Surrogate-model predictions

| compound | symmetry | system | functional | remark | result |
|---|---|---|---|---|---|
| diamond-cubic carbon | - | bromine diffusing interstitially, q = +3 | estimated DFT-r2SCAN | - | migration barrier 5.16 eV |
| beta-trisilicon tetranitride | - | aluminum–zirconium complex (Al_{Si}–Zr_{Si}) | surrogate DFT-HSE06 | - | E_bind for neutral pair from neutral constituents (positive means attraction) 0.07 eV |
| 3C-carborundum | - | boron–beryllium complex (B_{C}–Be_{Si}) | ML-predicted DFT-HSE06 | - | E_bind for p-type limit, EF = Ev (positive means attraction) 2.69 eV |
| wurtzite beryllia | - | indium–copper complex (In_{Be}–Cu_{i}) | ML-estimated DFT-HSE06 | - | E_bind for (In_{Be}-Cu_{i})^3+ formed from In_{Be}^+ + Cu_{i}^2+ (positive means attraction) -1.42 eV |
| alpha-Al2O3 | R-3c | Hf on Al's site next to Sc on Al's site | ML-DFT-HSE06 | shallow levels aren't counted | (2-/3-) CTL above the VBM 7.92 eV |
| m-zirconium oxide | - | complex of barium replacing zirconium and an interstitial vanadium atom | ML-predicted DFT-HSE06 | - | E_bind for (Ba_{Zr}-vanadium_{i})^0 formed from Ba_{Zr}^2- + vanadium_{i}^2+ (positive means attraction) 1.22 eV |
| B1 magnesia | - | barium–lithium complex (Ba_{Mg}–Li_{Mg}) | ML-estimated DFT-HSE06 | - | E_bind for EF = Ev + Eg/2 (positive means attraction) 0.31 eV |
| rutile titania | - | hydrogen diffusing interstitially, q = -1 | ML-estimated DFT-r2SCAN | - | migration barrier 0.76 eV |
| orthorhombic disilicon dinitride oxide | - | arsenic–vacancy pair moving on the nitrogen sublattice, q = -1 | ML-DFT-HSE06 | - | migration barrier 4.76 eV |
| HfZrO4 (hafnium zirconate) | No. 7 | silver–lutetium complex (Ag_{Zr}–Lu_{Zr}), ordered alloy phase | estimated DFT-HSE06 | shallow levels aren't counted | (0/-) CTL below the CBM 4.67 eV |
| molybdenite (molybdenum(IV) sulfide) | No. 194 | chromium–fluorine complex (Cr_{i}–F_{i}) | ML-DFT-HSE06 | - | E_bind for (Cr_{i}-F_{i})^+ formed from Cr_{i}^2+ + F_{i}^- (positive means attraction) 0.92 eV |
| rock-salt zirconium mononitride | - | ruthenium–vacancy pair moving on the zirconium sublattice | ML-estimated DFT-r2SCAN | - | migration barrier 3.73 eV |
| zinc-blende gallium(III) antimonide | - | manganese diffusing interstitially, q = 0 | estimated DFT-r2SCAN | - | migration barrier 0.36 eV |
| wurtzite zinc(II) oxide | No. 186 | tantalum–nitrogen complex (Ta_{Zn}–N_{i}) | estimated DFT-HSE06 | - | E_bind for (Ta_{Zn}-N_{i})^3+ formed from Ta_{Zn}^3+ + N_{i}^0 (positive means attraction) 0.43 eV |
| zinc-blende ZnTe | - | zirconium diffusing interstitially, q = +2 | ML-DFT-r2SCAN | - | migration barrier 1.45 eV |
| rutile germanium oxide | - | fluorine–iron complex (F_{O}–Fe_{i}) | ML-predicted DFT-HSE06 | shallow levels aren't counted | (2+/+) CTL above the VBM 2.84 eV |
| Ge | Fd-3m | Se migration by the interstitial mechanism, diamond-cubic, charge +2 | estimated DFT-r2SCAN | - | migration barrier 1.36 eV |
| beta-Ga2O3 | C2/m | S on O's site next to Se on O's site | estimated DFT-HSE06 | - | E_bind for neutral pair from neutral constituents (positive means attraction) 0.06 eV |
| monoclinic HfO2 | P21/c | Mn on Hf's site next to Nb on Hf's site | ML-estimated DFT-HSE06 | - | E_bind for (Mn_{Hf}-Nb_{Hf})^4- formed from Mn_{Hf}^3- + Nb_{Hf}^- (positive means attraction) -0.47 eV |
| diamond-cubic elemental silicon | - | ruthenium diffusing interstitially, q = +1 | ML-predicted DFT-r2SCAN | - | migration barrier 1.11 eV |
| h-boron nitride | - | complex of an interstitial oxygen atom and an interstitial vanadium atom | ML-estimated DFT-HSE06 | - | E_bind for n-type limit, EF = Ec (positive means attraction) 1.82 eV |
| InGaZnO4 | P2/m | Fe on Zn's site next to Ga on Zn's site, an ordered alloy | surrogate DFT-HSE06 | shallow levels aren't counted | (2+/+) CTL above the VBM 1.76 eV |
| zinc-blende cadmium(II) telluride | - | yttrium diffusing interstitially, q = +3 | estimated DFT-HSE06 | - | migration barrier 1.25 eV |
| 2H-aluminium nitride | - | beryllium–strontium complex (Be_{Al}–Sr_{Al}) | ML-predicted DFT-HSE06 | - | E_bind for p-type limit, EF = Ev (positive means attraction) 1.02 eV |